# Estimates from a network trained on simulations for possibly hypothetical materials (not simulated directly)

With ML-HSE06 on a learned potential's paths, we obtain for Ge migration by the vacancy mechanism in Y6Ge3S14 [P3] (charge: 2, path: the easiest) a migration energy of 1.2 eV. With ML-r2SCAN+rVV10, we obtain for Li3SbSe3 [P213] a bulk modulus K of 26 GPa. With ML-r²SCAN, we obtain for the (0 1 0) Na$_2$CdCl$_4$ surface [Pbam] a VBM depth below vacuum of 7.5 eV. Calculations on the SnSe$_2$ monolayer/As (01-12) interface with ML-r2SCAN+rVV10 yield an unrelaxed work of separation W$_{sep}$ of 0.4 J m⁻².